## BaAg2SnO2S2 [I-4]
ML-r2SCAN+rVV10 results
estimated dE_g/d ln V: 0.14 eV

## Ti2MnTc3S4O8 [Pa-3]
ML-r²SCAN results
estimated dE_g/d ln V: 0.26 eV

## LaAsAgO6 [P-31c]
ML-r²SCAN results
estimated dE_g/d ln V: -0.23 eV

## PrCuS2 [P21/c]
ML-r²SCAN results
remark: 4f levels left out
estimated dE_g/d ln V: 0.31 eV